Machine-learning estimates for possibly hypothetical materials (not first-principles results)

Ir(111) on a SiC₂N₄(110) substrate, coincidence cell 3; ML-r²SCAN+rVV10 (remark: this method failed a lab check); work of separation: 0.9 J m⁻²
Pt(110) on a tetragonal BaTiO₃(100) substrate; ML-r²SCAN+rVV10 (remark: this method failed a lab check); work of separation: 1.8 J m⁻²
Fm-3m ZrC(100) on I-42m Cu2CdSnTe4(001); ML-r²SCAN+rVV10 (remark: this method failed a lab check); work of separation: 1.0 J m⁻²
Cu₂ZnSnSe₄(100) on a TaB(111) substrate; ML-r²SCAN+rVV10 (remark: this method failed a lab check); work of separation: 2.2 J m⁻²
Na(110) on a Sc₂Si₂O₇(110) substrate; ML-r²SCAN+rVV10 (remark: this method failed a lab check); work of separation: 0.5 J m⁻²
WSe₂(0001) on a LiRhO₂(101̄4) substrate; ML-r²SCAN+rVV10 (remark: this method failed a lab check); work of separation: 0.6 J m⁻²
Tl(0001) on a FeS₂(100) substrate; ML-r²SCAN+rVV10 (remark: this method failed a lab check); work of separation: 0.9 J m⁻²
CdSiAs₂(110) on an OsAs₂(010) substrate; ML-r²SCAN+rVV10 (remark: this method failed a lab check); work of separation: 1.3 J m⁻²
P63/mmc Ti3Al(0001) on Fd-3m Si(100); ML-r²SCAN+rVV10 (remark: this method failed a lab check); work of separation: 3.4 J m⁻²
R-3 MgTiO3(10-14) on Fm-3m Co2FeAl(111), fit 4; ML-r²SCAN+rVV10 (remark: this method failed a lab check); work of separation: 1.8 J m⁻²
Rb₂SnCl₆(100) on a TiSi₂(021) [Cmcm] substrate; ML-r²SCAN+rVV10 (remark: this method failed a lab check); work of separation: 0.2 J m⁻²
F-43m CdTe(110) on P212121 As2O5(100); ML-r²SCAN+rVV10 (remark: this method failed a lab check); work of separation: 0.9 J m⁻²
CoSi₂(110) on a MoB(001) substrate; ML-r²SCAN+rVV10 (remark: this method failed a lab check); work of separation: 3.7 J m⁻²
Bi(0001) on an AgIn₅Se₈(001) substrate; ML-r²SCAN+rVV10 (remark: this method failed a lab check); work of separation: 0.4 J m⁻²
RuP₂(101) on a TiC(100) substrate; ML-r²SCAN+rVV10 (remark: this method failed a lab check); work of separation: 2.7 J m⁻²
orthorhombic CaSnO₃(001) on a BiPO₄(101̄0) substrate; ML-r²SCAN+rVV10 (remark: this method failed a lab check); work of separation: 1.1 J m⁻²
AuZn(110) on a MgGeAs₂(100) substrate; ML-r²SCAN+rVV10 (remark: this method failed a lab check); work of separation: 1.4 J m⁻²
F-43m BeTe(111)B on I-42d AgGaS2(110); ML-r²SCAN+rVV10 (remark: this method failed a lab check); work of separation: 0.8 J m⁻²
PdCoO₂(011̄5) on a Pd₃Sn(111) substrate; ML-r²SCAN+rVV10 (remark: this method failed a lab check); work of separation: 2.5 J m⁻²
Sr₂TiO₄(001) on a CaPtF₆(011̄2) substrate; ML-r²SCAN+rVV10 (remark: this method failed a lab check); work of separation: 0.6 J m⁻²
P21/c Mg3P2O8(011) on Amm2 BaTiO3(010); ML-r²SCAN+rVV10 (remark: this method failed a lab check); work of separation: 1.1 J m⁻²
MgF₂(101) on a CuInSe₂(101) substrate, coincidence cell 2; ML-r²SCAN+rVV10 (remark: this method failed a lab check); work of separation: 0.3 J m⁻²
IrO₂(110) on an InGaAs₂(100) [zincblende (110)] substrate; ML-r²SCAN+rVV10 (remark: this method failed a lab check); work of separation: 1.9 J m⁻²
monoclinic HfO₂(111̄) on a Sr₃SiO₅(101) substrate; ML-r²SCAN+rVV10 (remark: this method failed a lab check); work of separation: 2.0 J m⁻²
MgBe₂N₂(101̄1) on a rhombohedral MoS₂(0001) substrate; ML-r²SCAN+rVV10 (remark: this method failed a lab check); work of separation: 0.5 J m⁻²
BaNb₇O₉(001) on a LaCu₂(0001) substrate; ML-r²SCAN+rVV10 (remark: this method failed a lab check); work of separation: 1.8 J m⁻²
Al(111) on a GaAs(110) substrate; ML-r²SCAN+rVV10 (remark: this method failed a lab check); work of separation: 0.9 J m⁻²
In(110) on a ZnAs(001) substrate; ML-r²SCAN+rVV10 (remark: this method failed a lab check); work of separation: 0.8 J m⁻²
La₂O₂S(0001) on a trigonal SiO₂(101̄0) substrate; ML-r²SCAN+rVV10 (remark: this method failed a lab check); work of separation: 2.7 J m⁻²
Ba₂ZnN₂(101) on a NbSe₂(0001) substrate; ML-r²SCAN+rVV10 (remark: this method failed a lab check); work of separation: 1.0 J m⁻²
In(101) on a RuAl₂(001) substrate; ML-r²SCAN+rVV10 (remark: this method failed a lab check); work of separation: 1.9 J m⁻²
K₃OI(110) on an InSb(110) substrate; ML-r²SCAN+rVV10 (remark: this method failed a lab check); work of separation: 0.3 J m⁻²